| formula | space group | case | theory | migration energy [eV] |
|---|---|---|---|---|
| baria | Fm-3m | Ba diffusion via vacancies, ion charge: 2, path: the easiest | ML-HSE06 on a learned potential's paths | 1.3 |
| VB | I41/amd | B migration by the vacancy mechanism, path: the easiest | ML-r2SCAN on a learned potential's paths | 1.6 |
| Eu2Ni2Ir | Immm | Ni diffusion via vacancies, path: the easiest | ML-r2SCAN on a learned potential's paths | 1.1 |
| NiV2Se6 | C2/m | Se migration by the vacancy mechanism, charge: -2, path: the easiest | ML-r2SCAN+rVV10 on a learned potential's paths | 0.9 |
| dimagnesium tricarbide | C2/m | interstitial Mg diffusion, ion charge: 2, path: the easiest | ML-r2SCAN on a learned potential's paths | 0.4 |
| BaNi4Ge12 | Im-3 | Ba diffusion via vacancies, path: the easiest | ML-r2SCAN on a learned potential's paths | 3.5 |
| ScCa | Cmcm | Ca diffusion via vacancies, path: the easiest | ML-r2SCAN on a learned potential's paths | 0.4 |
| dieuropium trioxide | R-3c | O diffusion via vacancies, ion charge: -2, path: the easiest | ML-HSE06 on a learned potential's paths | 0.8 |
| zinc diarsenide | P21/c | Zn diffusion via vacancies, ion charge: 2, path: the easiest | ML-r2SCAN on a learned potential's paths | 1.3 |
| Mg4IrO6 | R-3c | Mg diffusion via vacancies, path: the easiest | ML-r2SCAN on a learned potential's paths | 1.1 |
| EuB5O7F3 | Cmc21 | interstitial F diffusion, ion charge: -1, path: the easiest | ML-HSE06 on a learned potential's paths | 0.7 |
| Mo5Si3 | I4/mcm | Mo migration by the vacancy mechanism, path: the easiest | ML-r2SCAN on a learned potential's paths | 2.0 |
| InGeSe3 | P-31m | Se migration by the vacancy mechanism, charge: -2, path: the easiest | ML-r2SCAN+rVV10 on a learned potential's paths | 1.4 |
| Gd2NH3 | I-42d | interstitial Gd diffusion, ion charge: 3, path: the easiest | ML-r2SCAN on a learned potential's paths | 1.3 |
| palladium(IV) oxide | Pnma | O diffusion via vacancies, path: the easiest | ML-r2SCAN+U on a learned potential's paths | 1.7 |
| SrMn4O9 | Pmmn | interstitial Sr diffusion, ion charge: 2, path: the easiest | ML-HSE06 on a learned potential's paths | 2.2 |
| Cu12Ni5Sn4Pt9 | P4mm | interstitial Pt diffusion, path: the easiest | ML-r2SCAN on a learned potential's paths | 0.8 |
| Bi3Sc5O12 | Ia-3d | Bi diffusion via vacancies, ion charge: 3, path: the easiest | ML-r2SCAN on a learned potential's paths | 2.2 |
| cupric chromate | Cmcm | Cu diffusion via vacancies, ion charge: 3, path: the easiest | ML-HSE06 on a learned potential's paths | 1.2 |
| Cu2NiMoO6 | Fm-3m | O diffusion via vacancies, ion charge: -2, path: the easiest | ML-r2SCAN+U on a learned potential's paths | 0.7 |
| Heusler Cu2ZrIn | - | interstitial Cu diffusion, path: the easiest | ML-r2SCAN on a learned potential's paths | 0.1 |
| ordered Mg0.5Cd0.25Hg0.25Se | C2/m | interstitial Se diffusion, path: the easiest | ML-HSE06 on a learned potential's paths | 0.4 |
| AuSc2GaO5 | P-6m2 | O diffusion via vacancies, ion charge: -2, path: the easiest | ML-r2SCAN on a learned potential's paths | 1.4 |
| Mg3GeO | Pnma | interstitial Mg diffusion, ion charge: 2, path: the easiest | ML-HSE06 on a learned potential's paths | 0.2 |
| strontium molybdate(VI) | I41/a | Sr diffusion via vacancies, ion charge: 2, path: the easiest | ML-r2SCAN on a learned potential's paths | 1.9 |
| ScGe2 | P3m1 | Ge migration by the vacancy mechanism, path: the easiest | ML-r2SCAN on a learned potential's paths | 0.3 |
| CaPt2Ge2 | I4/mmm | Ca diffusion via vacancies, path: the easiest | ML-r2SCAN on a learned potential's paths | 2.7 |
| Y36W5MoO72 | P-1 | O diffusion via vacancies, ion charge: -2, path: the easiest | ML-r2SCAN on a learned potential's paths | 1.1 |
| BaYAgSe3 | Cmcm | interstitial Ag diffusion, ion charge: 1, path: the easiest | ML-HSE06 on a learned potential's paths | 0.5 |
| lanthanum gadolinium oxide | Pnma | O diffusion via vacancies, ion charge: -2, path: the easiest | ML-HSE06 on a learned potential's paths | 0.4 |
| tungsten(IV) sulfide | P6222 | S diffusion via vacancies, path: the easiest | ML-r2SCAN on a learned potential's paths | 1.5 |
| Ba12FePd5 | C2/m | Ba diffusion via vacancies, path: the easiest | ML-r2SCAN+rVV10 on a learned potential's paths | 0.6 |